Rough figures, taken from calculations and perturbed at random

Formula; System; Functional; Remark; Result
quartz-type GeO2; substitutional Si on the Ge site and an empty Ge lattice site on neighbouring sites; approximate HSE06; "Si_Ge–v_Ge(0) has rearranged away from the named sites; the host may rearrange around Si_Ge–v_Ge(0); the host may rearrange around Si_Ge–v_Ge(-2); Si_Ge–v_Ge can rearrange into a lower defect"; thermodynamic charge transition level (0/-2) from the valence band 3.92 eV
zinc-blende GaAs; B at a site normally held by Ga and H at an interstitial site on neighbouring sites; approximate HSE06; -; binding energy (Fermi level at the conduction band's bottom) 1.14 eV
silicon; nearest-neighbour pair of a single Ge atom replacing Si and the Te_Si substitutional defect; approximate HSE06; -; binding energy (positive if they attract) (between neutral defects) 0.82 eV
rutile TiO2; 1NN complex of F on the O sublattice with Mg occupying one Ti site; approximate HSE06; "sensitive to the host's soft mode; the host may rearrange around F_O–Mg_Ti(+1)"; E(+1/-1) − E_VBM 0.47 eV